Calculated results with some random noise added

1. bixbyite In₂O₃, Al-Mo pair (Al_In–Mo_In): approximate HSE06 complex binding energy for Al_In× + Mo_In•• ⇌ (Al_In-Mo_In)•• (energy released on pairing) 0.23 eV